Within ML-HSE06 hybrid DFT, orthorhombic SrNiO₂ [Pmmm] is found to have an electronic dielectric constant of 4.51.

A dilute Y solute in W [Pm-3n] was studied in ML-r2SCAN meta-GGA, where its heat of solution ΔH_sol from the pure element equals 2.91 eV.

Within ML-HSE06 hybrid DFT, the (110) surface of MgSiAs2 [I-42d] (from the bulk band edges) is found to have a valence band maximum below the vacuum level of 5.49 eV.

Within ML-r2SCAN meta-GGA, TaVNi [Amm2] is found to have an estimated energy band gap of 0.00 eV.

non-crystalline Si–Y–O–N (30.9 at.% Si, 6.8 at.% Y, 43 at.% O and 19.3 at.% N) was studied in ML-r²SCAN with HSE06's shift (remark: a learned potential made the glass; this method failed a lab check), where its estimated Tauc optical gap equals 5.11 eV.

monoclinic VSb(TeO₃)₄ [Cm] was studied in ML-HSE06 hybrid DFT, where its estimated energy band gap equals 3.40 eV.

Within ML-HSE06 hybrid DFT, MgSc5O8 [F-43m] is found to have an estimated energy band gap of 0.00 eV.

Within ML-DFT (PBEsol), the (131) orthorhombic Zr₃Bi surface [Cmcm] is found to have an electron work function of 3.83 eV.

the (301) tetragonal ScSb₂ surface [I4/mcm] was studied in ML-r²SCAN+rVV10, where its electron work function equals 4.42 eV.

Within ML-r²SCAN+rVV10, monoclinic Ba₃Sb₄Se₉ [P2₁/c] is found to have an estimated energy band gap of 1.27 eV.

Within ML-HSE06+D3, monoclinic SrCaSn [P2₁/m] is found to have an electronic dielectric constant of 12.9.

Within ML-r²SCAN with HSE06's shift, non-crystalline Sr–Nb–Si–O (33.9 at.% Sr, 7 at.% Nb, 2.6 at.% Si and 56.5 at.% O) (remark: a learned potential made the glass; this method failed a lab check) is found to have an estimated Tauc optical gap of 4.41 eV.

Within ML-r²SCAN+rVV10, monoclinic In₂₀CuTe₂₄Au₃Se₈ [C2] is found to have a hole mass of 1.31 m_0.

rhombohedral AgICl₂ [R-3m] was studied in ML-r²SCAN+rVV10, where its electron band mass equals 0.53 m_0.

Fr2PdH4 [P42/mnm] was studied in ML-r²SCAN+rVV10, where its hole mass equals 10.7 m_0.

trigonal Cs₃PaU₂O₉ [P-3m1] was studied in ML-r²SCAN+D4, where its estimated energy band gap equals 1.53 eV.

YMg3AsP4 [C2/m] was studied in ML-r²SCAN+rVV10, where its estimated energy band gap equals 0.37 eV.

Within ML-HSE06+SOC, the InGaAs (25% In)–InAlP (75% In) heterointerface, pseudomorphic on InP(001) (remark: this method failed a lab check) is found to have a CBM of In₀.₇₅Al₀.₂₅P relative to In₀.₂₅Ga₀.₇₅As of 0.58 eV.

the (100) tetragonal Rb₂AgAsS₄ surface [I-4] was studied in ML-r2SCAN meta-GGA, where its valence band maximum below the vacuum level equals 5.41 eV.

amorphous Si83Ni17 oxide was studied in ML-r²SCAN with HSE06's shift (remark: a learned potential made the glass; this method failed a lab check), where its estimated Tauc optical gap equals 5.61 eV.

Within ML-r²SCAN+rVV10, rhombohedral Sc₂O [R-3m] is found to have an estimated energy band gap of 0.00 eV.

trigonal Ba₃Lu₂WO₉ [P-3m1] (at 300 K) was studied in ML-r2SCAN meta-GGA, where its lattice thermal conductivity κ_l in the absence of isotopic disorder equals 3.5 W/(m·K).

Within ML-r²SCAN+rVV10, non-crystalline AsPTeSe (atomic ratio As:P:Te:Se = 34:22:18:26) (remark: a learned potential made the glass) is found to have a formation energy of 0.08 eV/atom.

Within ML-r2SCAN meta-GGA, the (21-30) hexagonal Zr₂SnN surface [P6₃/mmc] is found to have an electron work function of 3.31 eV.

the (10-11) hexagonal Cs₄Rb₆Ca₅Te₁₀ surface [P-6m2] was studied in ML-r²SCAN+rVV10, where its valence band maximum below the vacuum level equals 3.45 eV.

Within ML-r2SCAN meta-GGA, triclinic BaCaYNbO₆ [P-1] is found to have a hole mass of 4.1 m_0.

The (001) surface of Ni11Ge3Te2 [I4/mmm] was studied in ML-r²SCAN+rVV10, where its electron work function equals 4.43 eV.

Hydrogen in an interstitial position in t-AlF₃ was studied in ML-DD-RSH-CAM (remark: further charges may be stable), where its donor level (0/+) above E_v equals 8.63 eV.

the (01-2) triclinic Gd₂Y₂TiCr₂SiO₁₆ surface [P-1] was studied in ML-r2SCAN meta-GGA, where its valence band maximum below the vacuum level equals 6.97 eV.

ZrO₂ with a crystalline WZr overlayer was studied in ML-r2SCAN meta-GGA (remark: a learned potential made the glass), where its work per unit area to separate the interface without relaxation equals 4.07 J m⁻².

monolayer ZrS3 on TiS2 was studied in ML-r²SCAN+rVV10, where its energy per unit area to separate the interface into unrelaxed slabs equals 0.27 J m⁻².

Within ML-r²SCAN+rVV10, triclinic Sr₉BeGa₆Si₂Sb₁₄ [P-1] is found to have an incompressibility of 40.8 GPa.